A fitted model's guesses for possibly hypothetical materials (not calculations):

ML-DFT (r2SCAN) gives TaMnIrZn (F-43m) a transverse sound velocity of 1.92 km s⁻¹.
ML-r2SCAN+rVV10 predicts that Hg2CdTeS2 (Cmc21) has a transverse sound velocity of 1.39 km s⁻¹.
ML-r2SCAN+rVV10 gives ordered BaTe0.2S0.8 (Immm) a transverse sound velocity of 2.30 km s⁻¹.
ML-DFT (r2SCAN) predicts that Pd4Sr3In (I4/mmm) has a transverse sound velocity of 1.62 km s⁻¹.
ML-DFT (r2SCAN) gives Al2Zr3Zn3 (Pmmm) a transverse sound velocity of 3.15 km s⁻¹.
ML-DFT (r2SCAN) gives La3SbO3 (P2/c) a transverse sound velocity of 2.36 km s⁻¹.
ML-DFT (r2SCAN) predicts that Nb2Fe3Be (P63/mmc) has a transverse sound velocity of 3.35 km s⁻¹.
ML-DFT (r2SCAN) gives Pt3Pd (Cm) a transverse sound velocity of 1.74 km s⁻¹.
ML-DFT (r2SCAN) predicts that La3CoPmS7 (P1) has a transverse sound velocity of 2.42 km s⁻¹.
ML-DFT (r2SCAN) predicts that Ba2SrGa (Cmcm) has a transverse sound velocity of 1.48 km s⁻¹.
ML-DFT (r2SCAN) predicts that Zr3TiAl4Si9 (P-4m2) has a transverse sound velocity of 4.66 km s⁻¹.
ML-DFT (r2SCAN) predicts that Mo2CoIr5 (Amm2) has a transverse sound velocity of 3.15 km s⁻¹.
ML-DFT (r2SCAN) predicts that Y9Mg9Nb2Ag3Mo4 (Cm) has a transverse sound velocity of 2.38 km s⁻¹.
ML-DFT (r2SCAN) predicts that Zr2Nb7Pb (R-3m) has a transverse sound velocity of 1.84 km s⁻¹.
ML-DFT (r2SCAN) predicts that Ba2Ge5PbO13 (P-1) has a transverse sound velocity of 2.29 km s⁻¹.
ML-DFT (r2SCAN) predicts that Sr2Al4AgAs3 (P-4m2) has a transverse sound velocity of 2.42 km s⁻¹.
ML-DFT (r2SCAN) predicts that TbNi2Ge2 (I4/mmm) has a transverse sound velocity of 2.50 km s⁻¹.
ML-DFT (r2SCAN) predicts that InNi4Zn5 (P4/mmm) has a transverse sound velocity of 2.24 km s⁻¹.
ML-DFT (r2SCAN) predicts that CaSi2Ru2Au2 (Immm) has a transverse sound velocity of 2.57 km s⁻¹.
ML-DFT (r2SCAN) gives ZrTiMn2C4 (P6mm) a transverse sound velocity of 5.19 km s⁻¹.
ML-DFT (r2SCAN) predicts that Zr3Sc13C9O5 (Pm-3m) has a transverse sound velocity of 5.52 km s⁻¹.
ML-DFT (r2SCAN) predicts that La6Pt23 (Fm-3m) has a transverse sound velocity of 1.82 km s⁻¹.
ML-DFT (r2SCAN) gives Hf3Co2Tc (Pnnm) a transverse sound velocity of 2.60 km s⁻¹.
ML-r2SCAN+U predicts that Cu2TaRhO6 (R3) has a transverse sound velocity of 3.03 km s⁻¹.
ML-DFT (r2SCAN) predicts that Sr3Au4Ga4 (Pm) has a transverse sound velocity of 1.60 km s⁻¹.
ML-DFT (r2SCAN) predicts that Cs2Ir(BrO3)6 (R-3) has a transverse sound velocity of 1.55 km s⁻¹.
ML-DFT (r2SCAN) predicts that ZrNb2Co3 (Pmc21) has a transverse sound velocity of 2.48 km s⁻¹.
ML-r2SCAN+rVV10 predicts that Zr3Se4 (R-3m) has a transverse sound velocity of 2.10 km s⁻¹.
ML-DFT (r2SCAN) gives Al2MoO6 (R3) a transverse sound velocity of 4.53 km s⁻¹.
ML-DFT (r2SCAN) gives Zr7ScNb8Ir14Pd2 (I4122) a transverse sound velocity of 2.44 km s⁻¹.
ML-r2SCAN+rVV10 gives Ba2Bi2O2Se3 (C2/m) a transverse sound velocity of 1.90 km s⁻¹.
ML-DFT (r2SCAN) gives CsUO2(SeO3)F (P21/c) a transverse sound velocity of 1.58 km s⁻¹.